Machine-learning estimates, not calculations

Within surrogate r²SCAN+rVV10, a film of cubic KZnF3(100) on rhombohedral RbLuS2(0001) is found to have a work of separation of 0.3 J/m². Within surrogate r²SCAN+rVV10, P63/mcm Hf5Si3(10-10) on Pnma Ir2Si(010) is found to have a work of separation of 5.3 J/m². a film of α-W(110) on cubic NiMnSb(111) was studied in surrogate r²SCAN+rVV10, where its work of separation equals 4 J/m². a film of trigonal ZrTe2(0001) on kagome CoSn(10-10) was studied in surrogate r²SCAN+rVV10, where its work of separation equals 1 J/m². Within surrogate r²SCAN+rVV10, a film of tetragonal TiAl3(112) on perovskite YScO3(100) (remark: this method failed a lab check: work of separation) is found to have a work of separation of 1.5 J/m². a film of cubic ZrIr3(100) on cubic SrTl(110) was studied in surrogate r²SCAN+rVV10, where its work of separation equals 3.1 J/m². Within surrogate r²SCAN+rVV10, a film of body-centered tetragonal In(110) on hexagonal Hf(10-11) is found to have a work of separation of 2.8 J/m². a film of delafossite PtCoO2(0001) on trigonal GeO2(01-11) was studied in surrogate r²SCAN+rVV10 (remark: this method failed a lab check: work of separation), where its work of separation equals 4 J/m². a film of L21 Co2FeAl(110) on tetragonal SmSF(001) was studied in surrogate r²SCAN+rVV10 (remark: this method failed a lab check: work of separation), where its work of separation equals 1.6 J/m². P-3m1 Ge2Sb2Te5(0001) on P-3m1 Ge2As2Te5(0001) was studied in surrogate r²SCAN+rVV10, where its work of separation equals 0.3 J/m². Within surrogate r²SCAN+rVV10, Ti(0001) on MoSi2(001) (molybdenum disilicide structure) (remark: this method has passed no lab check, and failed one on pairs that react) is found to have a work of separation of 4.6 J/m². Within surrogate r²SCAN+rVV10, a film of fcc Cu(111) on cubic YB12(111) is found to have a work of separation of 4.1 J/m².